Estimated by a model fitted to DFT

- Hf0.5Zr0.5O2 in hafnia's polar orthorhombic form, with Hf and Zr in alternate (001) planes, Ga substituting for Hf immediately neighbouring Cu occupying one Hf site: ML-HSE06 (remark: shallow levels aren't counted) depth of the -3/-4 level below the CBM 2.52 eV
- SnO (P4/nmm), I migration by the vacancy mechanism, tetragonal, on O's site, paired with a vacancy of O, charge +1: estimated HSE06 activation energy for migration 2.33 eV
- beta-Si3N4 (P63/m), Se on N's site next to interstitial vanadium (V, which isn't a vacancy): ML-HSE06 E<sub>bind</sub> for (Se<sub>N</sub>-vanadium<sub>i</sub>)′′ from Se<sub>N</sub>′ + vanadium<sub>i</sub>′ (energy released on pairing) 0.72 eV
- polar orthorhombic HfO2, single B atom replacing Hf with an extra C atom between lattice sites as its nearest neighbour: ML-HSE06 reaction energy gain for B_Hf(-1) + C_i(+4) → B_Hf–C_i(+3) 3.48 eV
- wurtzite AlN, B_Al substitutional defect next to substitutional C on the Al site: estimated HSE06 (remark: shallow levels aren't counted) transition level above valence band (+2/+1) 0.69 eV
- In0.5Ga0.5As, with In and Ga in alternate (001) planes (the real alloy is mostly random), Mg on the In sublattice and Te occupying one As site on neighbouring sites: ML-HSE06 fixed-charge binding energy for Mg_In(-1) + Te_As(+1) → Mg_In–Te_As(0) 0.43 eV
- hafnon, HfSiO4, Si vacancy next to one Sr atom in place of a host Hf atom: ML-HSE06 (remark: shallow levels aren't counted) transition level above valence band (-3/-6) 3.69 eV
- MgO (Fm-3m), Hf_Mg-Ni_Mg pair: ML-HSE06 fixed-charge binding energy for Hf_Mg(+1) + Ni_Mg(-1) → Hf_Mg–Ni_Mg(0) 1.17 eV
- hexagonal GaN, Hf on Ga's site next to Mn on Ga's site: ML-estimated HSE06 binding energy for all-neutral constituents 2.22 eV
- 4H-silicon carbide, substitutional Te impurity at the C site next to a substitutional vanadium impurity at the Si site: estimated HSE06 (remark: shallow levels aren't counted) (3+/2+) triple donor level above the valence band 0.27 eV
- α-quartz SiO2, nearest-neighbor pair of an O_i interstitial and beryllium at a silicon site: ML-HSE06 binding energy (positive if they attract) (Be_Si(-2) + O_i(-2) → Be_Si–O_i(-4)) -2.61 eV
- Al2O3 (R-3c), Si migration by the vacancy mechanism, corundum, on O's site, paired with a vacancy of O, charge -2: ML-estimated HSE06 migration enthalpy 5.02 eV